Estimated by a model fitted to DFT

{"formula": "Ta4N5(100) on a LaS(100) substrate", "xc": "estimated r²SCAN+rVV10", "work of separation [J/m²]": 1.83}
{"formula": "TaNi3(100) on a PtCoO2(0001) substrate", "xc": "estimated r²SCAN+rVV10", "work of separation [J/m²]": 6.19}
{"formula": "Fddd RuAl2(001) on R-3m RbTbS2(10-14)", "xc": "estimated r²SCAN+rVV10", "work of separation [J/m²]": 0.99}
{"formula": "Pt2B(0001) on a hexagonal La(0001) substrate", "xc": "estimated r²SCAN+rVV10", "work of separation [J/m²]": 3.61}